* Pt3Sn(111) coating on rock salt-type niobium nitride (110): ML-r2SCAN+rVV10 (remark: this method failed a lab check) contact angle θ 22 degrees
* rhenium(0001) coating on molybdenum disilicide-type tungsten disilicide (101): ML-r2SCAN+rVV10 (remark: this method failed a lab check) contact angle θ 67 degrees
* cadmium(0001) coating on orthorhombic perovskite-type lanthanum indate (100): ML-r2SCAN+rVV10 (remark: this method failed a lab check) contact angle θ 33 degrees
* iron(110) coating on TiO2-terminated cubic perovskite-type strontium titanate (001): ML-r2SCAN+rVV10 (remark: this method failed a lab check) contact angle θ 109 degrees
* iridium(001) coating on Ti-terminated Mn5Si3-type pentatitanium trisilicide (0001): ML-r2SCAN+rVV10 (remark: this method failed a lab check) contact angle θ 48 degrees
* nickel monoaluminide (110) coating on tantalum nitride (11−20) (ε-TaN type): ML-r2SCAN+rVV10 (remark: this method failed a lab check) contact angle θ 89 degrees
* titanium nitride (001) coating on rutile-type tin dioxide (110): ML-r2SCAN+rVV10 (remark: this method failed a lab check) contact angle θ 91 degrees
* Ta(110) on WO3(001) (monoclinic tungsten trioxide structure): ML-r2SCAN+rVV10 (remark: this method failed a lab check) contact angle θ 91 degrees